Machine-learning estimates, not calculations

cubic Ir(100) deposited on hexagonal Nb5N6(10-12) by estimated r²SCAN+rVV10 -> ideal work of separation (W_sep) 3.5 J/m^2
P4/mmm SrNb4O6(001) on P6/mmm VB2(10-12) by estimated r²SCAN+rVV10 -> ideal work of separation (W_sep) 2.8 J/m^2
bcc W(100) deposited on rhombohedral ZnPdF6(12-32) by estimated r²SCAN+rVV10 (remark: this method failed a lab check: work of separation) -> ideal work of separation (W_sep) 5.4 J/m^2
TaN(10-11) (P-62m) deposited on tetragonal Hf5Te4(110) by estimated r²SCAN+rVV10 -> ideal work of separation (W_sep) 1.7 J/m^2
scheelite-type SrZnF4(001) deposited on cubic BeSe(100) by estimated r²SCAN+rVV10 -> ideal work of separation (W_sep) 1.7 J/m^2
orthorhombic CaH2(100) deposited on cubic Rb2SnCl6(100) by estimated r²SCAN+rVV10 -> ideal work of separation (W_sep) 0.3 J/m^2
monoclinic HfS3(001) deposited on tetragonal SnO2(101) by estimated r²SCAN+rVV10 -> ideal work of separation (W_sep) 0.3 J/m^2
Al(111)–NiSi2(110) (fluorite type) interface by estimated r²SCAN+rVV10 (remark: this method has passed no lab check, and failed one on pairs that react) -> separation work 2 J/m^2